Calculated results with some random noise added

[approximate DFT-HSE06] alpha-Al2O3 in R-3c, F on O's site next to Hf on Al's site: complex binding energy (> 0 is attractive) for F_O[+] + Hf_Al[0] → (F_O–Hf_Al)[+] = 0.11 eV
[approximate DFT-HSE06] InP, C_P-P_In complex: complex binding energy (> 0 is attractive) for Fermi level in the middle of the gap = 0.76 eV
[approximate DFT-HSE06] Si, N_Si-Ni_i complex (remark: the host may rearrange around N_Si–Ni_i(0)): complex binding energy (> 0 is attractive) for N_Si[0] + Ni_i[0] → (N_Si–Ni_i)[0] = 0.14 eV
[approximate DFT-HSE06] 4H-SiC in P63mc, O_C-Si_C complex: complex binding energy (> 0 is attractive) for O_C[2+] + Si_C[0] → (O_C–Si_C)[2+] = 0.14 eV